Estimates, from a fitted model

# ML-estimated band gap [electron volts]
TmBaO3 | 4.2
SrBr0.4Cl1.6 | 7.0
PbIn6Se10 | 1.6
TlTb2CuS4 | 1.8
P-421c MnBa2O4 | 1.5
CuPdSb0.12C4N3.88 | 3.3
K2Sr0.9Ti0.1SnS4 | 2.9
B6P0.85As0.15 | 3.3